This document contains no calculations or measurements, only machine-learned estimates of what each named method would give. Some random noise has been added.

Property: incremental interstitial binding energy; system: an interstitial vanadium atom held at a complex of one vacancy and three As on adjoining lattice sites in α-Ge (remark: all defects neutral); ML-HSE06 value: about 2.7 eV.
Applied to the Cr_i defect at the Si(100) face beneath a layer of Cu2As (remark: an idealized interface), ML-r2SCAN gives the interface segregation energy (lowest-energy interface site minus semiconductor bulk site) as -1.18 eV.
In this work, the binding energy (positive if they attract) (between neutral defects) for C on Si's site next to interstitial Li in zinc-blende SiGe (F-43m, an ordered alloy) at the ML-HSE06 level is 0.5 eV.
Here the relaxed work of separation (impurity left on the energetically preferred surface) for Sn(100) in contact with Mo-terminated Mo2B(001) across an interface containing 8.7 S atoms per square nanometre (remark: not checked against measurements) is given by ML-r2SCAN as 0.07 J/m2.
What does ML-HSE06 give for the interstitial-to-cluster binding energy of the complex formed when one Al atom in an interstitial position joins the vacancy-centred CV cluster in diamond cubic Si (Fd-3m) (remark: all defects neutral)? 6.25 eV.
For the (La_Zr–Zn_Zr) defect complex in monoclinic zirconium oxide (No. 14), ML-HSE06 gives the pair binding energy (> 0 is attractive) for neutral pair from neutral constituents as -0.5 eV.
The ML-r²SCAN+rVV10 number for the relaxed separation work (lower of the values for leaving the impurity on the film or on the substrate) of Sn(100) on NbO(110) with H at 6.7 atoms per nm² trapped beneath the film (remark: this method has passed no lab check, and failed one on pairs that react) is 1.4 J/m2.
With the ML-r²SCAN+rVV10 functional, the work of separation (relaxed, with the impurity staying on whichever surface gives the lower energy) for a film of Ag(111) on B-terminated VB2(0001) with B at 0.86 monolayer coverage at the interface (remark: this method has passed no lab check, and failed one on pairs that react) works out to 1.9 J/m2.
Result for substitutional Hf on the Te site paired with one Ca atom in place of a host Te atom at nearest-neighbour distance in single-layer MoTe2, ML-HSE06 level, neutral-state binding energy: 0.71 eV.
ML-r2SCAN puts the segregation energy (minimum dopant energy over interface sites minus its energy within the semiconductor) for an extra Sc atom between lattice sites at the interface of Cd on SiGe(110) (remark: an idealized interface) at -1.9 eV.
For a complex of a N-on-P substitution and Co at an interstitial site in ZB indium monophosphide, the binding energy (positive if they attract) (between neutral defects) at the ML-HSE06 level of theory is 0.31 eV.
